Surrogate-model predictions for materials that may not exist:

[ML-r2SCAN, quasi-harmonic to first order] Ti₅Te₈ (space group P3̄m1, #164): direction-averaged linear expansion coefficient α_L(300 K) computed with the r2SCAN functional = 15.3 ppm/K
[ML-r2SCAN+rVV10] glassy Ga₀.₁₅Ge₀.₂₃As₀.₁₃Te₀.₄₉ (remark: a learned potential made the glass): density = 5.31 g cm⁻³
[ML-r2SCAN] TlSnF₃ (space group Cc, #9), for T = 300 K: isotope-pure lattice thermal conductivity (LTC) = 0.53 W/(m K)
[ML-HSE06 with spin–orbit coupling] In0.25Ga0.75As/In0.875Al0.125As on In0.0625Ga0.9375As(001) (remark: this method failed a lab check): valence band lineup (In₀.₂₅Ga₀.₇₅As measured from In₀.₈₇₅Al₀.₁₂₅As) = -0.14 eV
[ML-HSE06] W₃Te₂S₄ (space group C2/c, #15): electronic dielectric constant = 11.5
[ML-r2SCAN+rVV10 with HSE06 band edges] Fm-3m K2SnCl6(100) on I222 Ag2BaSnSe4(001): valence band lineup (K₂SnCl₆ measured from Ag₂BaSnSe₄) = -2.96 eV
[ML-r2SCAN+U and HSE06] Lu2NiO4 (space group Pnma): static relative permittivity = 13.9
[ML-r2SCAN] Y2O2(CO3) (space group C2/c), (11-2) surface: IP = 6.39 eV